# Neural-network predictions for known or invented materials

We ran ML-r2SCAN, quasi-harmonic to first order on FrCsTl2Pb2 (#8) and found that its average linear CTE at 300 K (r2SCAN) is 28.4 ppm/°C.